# Learned estimates of DFT results for possibly hypothetical materials

[ML-r²SCAN] TlBiS₂ (thallium bismuth sulfide) [R-3m]: κL (avg., isotopically pure, 300 K, r2SCAN-BTE) = 1.09 W/mK
[ML-r2SCAN+rVV10] Mg₂Be₆Zn₄Se₉S₃ [C2]: κL (avg., isotopically pure, 300 K, r2SCAN-BTE) = 14.3 W/mK
[ML-r²SCAN] RaSnO₃ [R-3m]: κL (avg., isotopically pure, 300 K, r2SCAN-BTE) = 5.1 W/mK
[ML-r²SCAN] Ba₃Y₃Zn₂TeF₂₄ [P1], at 300 K: lattice thermal conductivity κ_pure of isotopically pure material = 0.92 W/mK